Estimates, from a fitted model

# ML-estimated total thermal conductivity [W/m·K]; ML-estimated heat of formation [eV per atom]; ML-estimated melting temperature [K]; ML-estimated volume per atom [Å³]
strontium hafnium selenide | 0.96 -1.83 1678 26
CeNi3S4 | 2.54 -1.05 1518 16.7
Sr2Al2O5 | 3.03 -3.37 1997 13.3
scandium pyrogermanate | 7.2 -2.87 1873 12.1
TiPtAs | 3.13 -0.81 1594 15.7
Ca2Bi6Te3Se6 | 0.63 -0.65 1110 30
Li3SbTe4 | 1.35 -0.63 772 29
CuSbSCl2 | 0.95 -0.65 657 22
Cs3La3Pb2W6O28 | 1.45 -2.44 1442 15.2
MnGe0.1Si0.9N2Yb0.02O0.03 | 10.5 -1.00 1884 11.1
R-3 CrSiS3 | 2.83 -0.85 1230 19.1
Na3DyGeO5 | 2.38 -2.50 1585 14.0
K2SnCu3F12 | 1.72 -2.41 999 14.2
RbCa0.7Ba0.3F3 | 1.73 -3.71 1317 19.0
BSb2S5 | 1.39 -0.37 812 23
Ca4GdBi3O10 | 1.26 -2.51 1539 15.9
Mg3Ru2O7 | 6.4 -2.13 1761 10.5
BaMn2As6H4O14 | 1.36 -1.58 814 13.9
RbErSiS4 | 1.22 -1.66 1378 25
Ba3YScTe6 | 0.64 -1.77 1609 35
TlBi0.5In0.5S3 | 0.57 -0.38 879 26
Mn3Sb2 | 2.77 -0.16 1185 19.6
TaNiSn | 10.8 -0.22 1605 17.3
Y0.8La0.2CoO2.968 | 3.92 -2.64 2015 10.6
Na3C3PbO9F | 1.36 -1.74 945 12.2
Pd0.98Zn0.02O | 16.5 -0.63 1583 12.0
VPOF8 (#62) | 1.32 -2.69 366 14.0
Gd2.86Ba0.14Cr5O12 (#230) | 4.70 -2.96 2419 11.6
Fd-3m Sm2Hf2O7 | 1.94 -3.84 2614 13.5
Ba0.9Sr0.1F2 | 3.58 -4.18 1507 19.3
SiNCl | 11.6 -1.35 987 17.7
CoAs0.2Sb0.8 | 17.4 -0.22 1391 16.0